Compound  Theory  Remark  Result
Cd0.6875Mg0.3125S/AlAs0.25P0.75 on GaAs(001)  ML-HSE06 + SOC  this method failed a lab check  valence band offset (Cd0.6875Mg0.3125S relative to AlAs0.25P0.75) -1.1 eV
InAs0.5P0.5/MgS0.4375Te0.5625 on InAs(110)  ML-HSE06 + SOC  this method failed a lab check  valence band offset (InAs0.5P0.5 relative to MgS0.4375Te0.5625) 0.8 eV
Cd0.5Mg0.5S0.6875Te0.3125/Hg0.125Cd0.6875Mg0.1875Se heterojunction, pseudomorphic on InAs(001)  ML-HSE06 + SOC  this method failed a lab check  valence band offset (Cd0.5Mg0.5S0.6875Te0.3125 relative to Hg0.125Cd0.6875Mg0.1875Se) 0.1 eV
Ga0.0625In0.9375As/Al0.6875Ga0.3125As0.5625Sb0.4375 heterojunction, pseudomorphic on GaSb(001)  ML-HSE06 + SOC  this method failed a lab check  valence band offset (In0.9375Ga0.0625As relative to Al0.6875Ga0.3125As0.5625Sb0.4375) -0.1 eV
Ge0.15625Si0.84375/Ge0.71875Si0.28125 heterojunction, pseudomorphic on Si0.5625Ge0.4375(110)  ML-HSE06 + SOC  this method failed a lab check  valence band offset (Si0.84375Ge0.15625 relative to Si0.28125Ge0.71875) -0.5 eV
In0.1875Al0.0625Ga0.75As/Zn0.3125Cd0.6875S0.75Se0.25 heterojunction, pseudomorphic on GaAs(001)  ML-HSE06 + SOC  this method failed a lab check  valence band offset (In0.1875Al0.0625Ga0.75As relative to Zn0.3125Cd0.6875S0.75Se0.25) 1.2 eV
Ge0.6875Si0.3125/Ge0.25Si0.75 heterojunction, pseudomorphic on Si0.3125Ge0.6875(001)  ML-HSE06 + SOC  this method failed a lab check  valence band offset (Si0.3125Ge0.6875 relative to Si0.75Ge0.25) 0.3 eV
Ga0.1875In0.8125P/Ga0.375In0.625As heterojunction, pseudomorphic on InP(110)  ML-HSE06 + SOC  this method failed a lab check  valence band offset (In0.8125Ga0.1875P relative to In0.625Ga0.375As) -0.4 eV
In0.5625Al0.0625Ga0.375As/Al0.1875In0.8125P heterojunction, pseudomorphic on GaAs(001)  ML-HSE06 + SOC  this method failed a lab check  valence band offset (In0.5625Al0.0625Ga0.375As relative to In0.8125Al0.1875P) 0.6 eV
Si0.53125Ge0.34375Sn0.125/Sn0.09375Si0.90625 heterojunction, pseudomorphic on Si0.5Ge0.5(001)  ML-HSE06 + SOC  this method failed a lab check  valence band offset (Si0.53125Ge0.34375Sn0.125 relative to Si0.90625Sn0.09375) 0.4 eV
Ga0.75In0.25As/Al0.8125In0.1875As heterojunction, pseudomorphic on Ge(110)  ML-HSE06 + SOC  this method failed a lab check  valence band offset (In0.25Ga0.75As relative to In0.1875Al0.8125As) 0.5 eV
In0.0625Al0.875Ga0.0625N/Ga0.5625Al0.4375N heterojunction, pseudomorphic on GaN(0001)  ML-HSE06 + SOC  this method failed a lab check  valence band offset (In0.0625Al0.875Ga0.0625N relative to Al0.4375Ga0.5625N) -0.2 eV
CdS/MgSe heterojunction, pseudomorphic on Zn0.75Cd0.25Se(110)  ML-HSE06 + SOC  this method failed a lab check  valence band offset (CdS relative to MgSe) 0.2 eV
GaP0.4375Sb0.5625/ZnTe on GaSb(001)  ML-HSE06 + SOC  this method failed a lab check  valence band offset (GaP0.4375Sb0.5625 relative to ZnTe) 0.6 eV
GaP/GaAs heterojunction, pseudomorphic on GaP(001)  ML-HSE06 + SOC  this method failed a lab check  valence band offset (GaP relative to GaAs) -0.7 eV
In0.0625Al0.4375Ga0.5As/Zn0.3125Mg0.6875S0.5Se0.5 heterojunction, pseudomorphic on ZnSe(001)  ML-HSE06 + SOC  this method failed a lab check  valence band offset (In0.0625Al0.4375Ga0.5As relative to Zn0.3125Mg0.6875S0.5Se0.5) 1.7 eV
GaAs/In0.9375Al0.0625P on InP(001)  ML-HSE06 + SOC  this method failed a lab check  valence band offset (GaAs relative to In0.9375Al0.0625P) 0.6 eV
Mg0.4375Zn0.5625Se/Al0.625Ga0.375As0.5P0.5 heterojunction, pseudomorphic on GaAs0.6875P0.3125(110)  ML-HSE06 + SOC  this method failed a lab check  valence band offset (Zn0.5625Mg0.4375Se relative to Al0.625Ga0.375As0.5P0.5) -0.8 eV
In0.375Ga0.625As0.8125Sb0.1875/Zn0.3125Cd0.6875S0.75Te0.25 heterojunction, pseudomorphic on InP(001)  ML-HSE06 + SOC  this method failed a lab check  valence band offset (In0.375Ga0.625As0.8125Sb0.1875 relative to Zn0.3125Cd0.6875S0.75Te0.25) 0.9 eV
GaN/Mg0.125Cd0.1875Zn0.6875O heterojunction, pseudomorphic on ZnO(10−10)  ML-HSE06 + SOC  this method failed a lab check  valence band offset (GaN relative to Mg0.125Cd0.1875Zn0.6875O) 0.0 eV
CdTe/Mg0.8125Zn0.1875Te heterojunction, pseudomorphic on Zn0.375Cd0.625Te(001)  ML-HSE06 + SOC  this method failed a lab check  valence band offset (CdTe relative to Zn0.1875Mg0.8125Te) 0.6 eV
GaP0.75As0.25/GaAs0.25P0.625Sb0.125 heterojunction, pseudomorphic on In0.375Al0.625As(001)  ML-HSE06 + SOC  this method failed a lab check  valence band offset (GaAs0.25P0.75 relative to GaAs0.25P0.625Sb0.125) -0.1 eV
In0.0625Al0.9375As/Al0.4375Ga0.5625As on In0.0625Al0.9375As(001)  ML-HSE06 + SOC  this method failed a lab check  valence band offset (In0.0625Al0.9375As relative to Al0.4375Ga0.5625As) -0.3 eV
In0.9375Al0.0625As0.875Sb0.125/AlSb heterojunction, pseudomorphic on GaAs0.375Sb0.625(001)  ML-HSE06 + SOC  this method failed a lab check  valence band offset (In0.9375Al0.0625As0.875Sb0.125 relative to AlSb) -0.2 eV